ML-DFT (r2SCAN) gives VBiBa2O6 (space group Cmc21) a Fröhlich electron-phonon coupling parameter for holes of 9.

ML-DFT (r2SCAN) predicts that ScNaP2O7 (space group P21) has a Fröhlich electron-phonon coupling parameter for holes of 9.

ML-DFT (r2SCAN) gives Bi5Ta3Ca6Ra4O27 (space group P2/c) a Fröhlich electron-phonon coupling parameter for holes of 4.

ML-DFT (r2SCAN) gives HgGa2BSe3S2 (space group P2) a Fröhlich electron-phonon coupling parameter for holes of 1.9.

ML-DFT (r2SCAN) gives Ba2Rb3KAs2O13 (space group C2/c) a Fröhlich electron-phonon coupling parameter for holes of 18.

ML-DFT (r2SCAN) predicts that TiZnNa2O4 (space group Pmn21) has a Fröhlich electron-phonon coupling parameter for holes of 6.

ML-DFT (r2SCAN) gives Sr3Nb9N5O25 (space group Cc) a Fröhlich electron-phonon coupling parameter for holes of 7.

ML-r2SCAN+rVV10 and r2SCAN predicts that HgCd4S5 (space group I-4) has a Fröhlich electron-phonon coupling parameter for holes of 1.3.

ML-r2SCAN+rVV10 and r2SCAN predicts that BiBa2SbO (space group P21/m) has a Fröhlich electron-phonon coupling parameter for holes of 1.0.

ML-DFT (r2SCAN) predicts that Ga2MgSe2S2 (space group P1) has a Fröhlich electron-phonon coupling parameter for holes of 1.5.

ML-DFT (r2SCAN) gives ErHoTe2F2 (space group F-43m) a Fröhlich electron-phonon coupling parameter for holes of 1.5.

ML-DFT (r2SCAN) predicts that As4Au12Se3O9 (space group P-1) has a Fröhlich electron-phonon coupling parameter for holes of 1.1.

ML-DFT (r2SCAN) gives RuBi2CuS3 (space group P213) a Fröhlich electron-phonon coupling parameter for holes of 0.6.

ML-r2SCAN+rVV10 and r2SCAN gives C12H16CuN4O4 (space group P21/c) a Fröhlich electron-phonon coupling parameter for holes of 5.

ML-DFT (r2SCAN) gives GaSrSi5O2N7 (space group P1) a Fröhlich electron-phonon coupling parameter for holes of 6.

ML-DFT (r2SCAN) gives RbBe2BO3F2 (space group R32) a Fröhlich electron-phonon coupling parameter for holes of 9.

ML-r2SCAN+rVV10 and r2SCAN gives Sn2TeS (space group P21/m) a Fröhlich electron-phonon coupling parameter for holes of 0.5.

ML-DFT (r2SCAN) predicts that GaInAg2S4 (space group I-42m) has a Fröhlich electron-phonon coupling parameter for holes of 0.9.

ML-DFT (r2SCAN) gives ZnLa2O4 (space group P-1) a Fröhlich electron-phonon coupling parameter for holes of 6.

ML-DFT (r2SCAN) predicts that Sm2Ba2Se2O5 (space group R-3m) has a Fröhlich electron-phonon coupling parameter for holes of 4.

ML-DFT (r2SCAN) predicts that Cs2NaYF6 (space group Fm-3m) has a Fröhlich electron-phonon coupling parameter for holes of 21.

ML-DFT (r2SCAN) gives VBeCaO4F (space group C2/c) a Fröhlich electron-phonon coupling parameter for holes of 7.

ML-r2SCAN+rVV10 and r2SCAN predicts that RbGa(NH2)4 (space group P4/n) has a Fröhlich electron-phonon coupling parameter for holes of 11.

ML-DFT (r2SCAN) predicts that Sr2Si5N8 (space group Pmn21) has a Fröhlich electron-phonon coupling parameter for holes of 4.